Predictions of a model fitted to DFT for real and hypothetical materials (not calculations).

crystal	theory	remark	CBO (second layer − the first layer) [eV]
β-AlxIn1−xGaO3 (x = 0.5)/β-Al0.5In0.25Ga1.25O3 heterojunction, (−201) orientation, at the in-plane lattice constant of β-AlIn0.25Ga0.75O3	an ML model of a dielectric-dependent hybrid+SOC	this method failed a lab check	0.2
SrSnO3/PbSn0.5Ti0.5O3 on Ca0.5Pb0.5Zr0.5Ge0.5O3(001)	an ML model of a dielectric-dependent hybrid+SOC	this method failed a lab check	0.1
LaGaO3/BaTiO3 heterojunction, (001) orientation, at the in-plane lattice constant of KTaO3	an ML model of a dielectric-dependent hybrid+SOC	this method failed a lab check	-2.1
SrTi0.25Ge0.75O3/AgNbO3 on Ca0.5Pb0.5HfO3(001)	an ML model of a dielectric-dependent hybrid+SOC	this method failed a lab check	-0.8
BaxSr1−xTiO3 (x = 0.5)/NaTaO3 heterojunction, (001) orientation, at the in-plane lattice constant of PrScO3	an ML model of a dielectric-dependent hybrid+SOC	this method failed a lab check	0.4
LaxY1−xInO3 (x = 0.5)/Sr0.5Pb0.5Zr0.25Sn0.75O3 heterojunction, (001) orientation, at the in-plane lattice constant of PbSnO3	an ML model of a dielectric-dependent hybrid+SOC	this method failed a lab check	-0.1
β-Ga2O3/β-AlGaO3 heterojunction, (010) orientation, at the in-plane lattice constant of β-AlIn0.5Ga0.5O3	an ML model of a dielectric-dependent hybrid+SOC	this method failed a lab check	1.0
Sr0.5Pb0.5TiO3/PbZr0.25Ti0.75O3 on SrTiO3(001)	an ML model of a dielectric-dependent hybrid+SOC	this method failed a lab check	-0.2